## Ba0.5Sr0.5TiO3/Ba0.5Pb0.5HfO3 on SrHfO3(001)
an ML model of a dielectric-dependent hybrid with spin–orbit coupling results
remark: this method failed a lab check
conduction band step from Ba0.5Sr0.5TiO3 to Ba0.5Pb0.5HfO3: 1.2 eV